Estimates, from a fitted model

For each compound: ML-estimated energy gap [eV]; ML-estimated bulk modulus [gigapascals]; ML-estimated Youngs modulus [GPa]; ML-estimated melting temperature T_m [K]
Bi0.37As1.63Se3 | 1.26 28.4 39.2 740
Mg2Si3C5Pd | 2.22 153 230 1711
La9.98Nd0.02Se14O | 2.02 68 78 1822
GaSb0.11As0.89 | 1.10 71 107 1321
RbPSe2 | 1.99 14.8 19.7 715
MgCd2MnSe4 | 2.54 51 41.0 1334
AlSnBiO4 | 2.64 84 123 1441
Al0.46Sb1.54Se0.06 | 0.77 42.7 57 852
PbPMg3 | 0.32 48.3 64 1044
ordered CuTe0.5S1.5 | 1.32 51 58 830
KBaDySe3 | 2.91 36.7 54 1632
O13Rb2V5 | 2.09 49.0 66 1057
Ge0.92Sn0.08S | 1.53 34.5 47.9 824
BaY4Mo4IrO17 | 1.07 124 151 1769
Rb3Cd2Br7 | 3.98 17.0 21.1 734
NaCr2GaO8 | 2.27 43.6 65 1011
CaTiTeO6 | 3.41 105 142 1769
Li3YbP2 | 1.31 54 97 1444
K0.1Rb0.9Te | 1.40 14.7 19.9 894
Ca2AuF7 (P-1) | 3.69 50 63 1015
Hg6O5Br1.6Cl0.4 | 2.20 62 38.8 864
Cd3As1.25P0.75 | 0.19 58 57 1033
YCuTeO | 2.16 79 81 1685
RbSm0.15La0.85Se2 | 3.02 34.0 49.6 1573